| formula | space group | system | method | remark | result |
|---|---|---|---|---|---|
| amorphous Sr–In–Se (33 at.% Sr, 15 at.% In and 52 at.% Se) | - | - | ML-r2SCAN meta-GGA | a learned potential made the glass | zero-frequency dielectric constant 16 |
| La3Ni4Ge4 | Immm | (107) surface | ML-r2SCAN meta-GGA | - | work function 3.5 eV |
| ZnS0.875Te0.125/ZnS on ZnS0.9375Se0.0625(001) | - | - | ML-HSE06 + spin-orbit coupling | this method failed a lab check | conduction band offset of ZnS with respect to ZnS0.875Te0.125 0.1 eV |
| H in Ni at 900 K | - | - | ML-r2SCAN meta-GGA | - | Gibbs free energy of grain boundary segregation -0.3 eV |
| CaBiSiO4Cl | P1 | - | ML-r2SCAN+rVV10 | - | incompressibility 62 GPa |
| La3SbO3 | C2/m | Zr on La's site | ML-HSE06 hybrid DFT | further charges may be stable | ε(1+/0) − Ev 0.6 eV |
| interface of Ge0.09375Si0.90625 with Si, strained to Si0.5Ge0.5 (001) | - | - | ML-HSE06 + spin-orbit coupling | this method failed a lab check | valence band offset of Si0.90625Ge0.09375 with respect to Si 0.0 eV |
| Sr2LaBiO6 | P321 | - | ML-r2SCAN meta-GGA | - | isotopically pure average lattice thermal conductivity at 300 K (r2SCAN, BTE) 2.0 W/(m K) |